Please note that all values here are machine-learned estimates of the indicated method's results, not actual calculations or measurements. Some random noise has been added.

Turning to C49-type TiSi2(010) covered first with 1/2 ML of B and then with Sn(100) (remark: not checked against measurements), the ML-DFT-r2SCAN work of adhesion (energy per area to part the interface into relaxed surfaces, leaving the impurity where the energy is lower) amounts to 1.2 J/m^2.
Density functional theory with ML-r2SCAN+rVV10 puts the relaxed work of adhesion for an interface holding 10.8 Cr atoms per square nanometre between Y(0001) and YF3(010) (remark: this method failed a lab check: a work of adhesion's change between two substrates) at 0.8 J/m^2.
For Ga(010) on corundum-type Al2O3(01-12) with 12.3 atoms of Cl per square nanometre between them (remark: this method failed a lab check: a work of adhesion's change between two substrates), ML-r2SCAN+rVV10 gives the work of separation (relaxed, with the impurity staying on whichever surface gives the lower energy) as 0.72 J/m^2.
With ML-r2SCAN+rVV10, the relaxed work of separation (cost per unit area of detaching the film, with the impurity on the more favourable face) for the Cu(111)/NiGe(011) interface with B at 3/4 monolayer coverage (remark: this method has passed no lab check, and failed one on pairs that react) is about 2.5 J/m^2.
